Approximate values: calculated results with some random noise added.

The entry for thallium substituted for germanium or silicon at the interface of Ge grown on Si(110) (1.59×10¹⁴ per cm²) records the approximate DFT-r2SCAN ΔE vs. main interface site (Si site, Si interior) as about 0.30 eV.
For a system consisting of a substitutional S impurity at the N site adjacent to interstitial N (S$_\text{N}$–N$_\text{i}$) in wurtzite GaN (P6$_3$mc, no. 186), the approximate DFT-HSE06 binding energy (isolated defects minus complex) for neutral defects is about 1.38 eV.
Property: binding energy (isolated defects minus complex) for Y$_\text{Hf}$′ + V$_\text{O}^{×}$ → (Y$_\text{Hf}$–V$_\text{O}$)′; system: Y on Hf's site next to a vacancy of O in monoclinic HfO2 (P21/c); approximate DFT-r2SCAN value: about 0.01 eV.
Within the approximate DFT-HSE06 approximation, the binding energy (isolated defects minus complex) for neutral defects for W on Hf's site next to interstitial H in monoclinic HfO2 (P21/c) takes the value about 2.2 eV.
According to approximate DFT-HSE06, the binding energy (isolated defects minus complex) for Fermi energy at the valence band edge for N at a substitutional site adjacent to the H interstitial (N$_\text{C}$–H$_\text{i}$) in cubic diamond (C) equals about -0.44 eV.
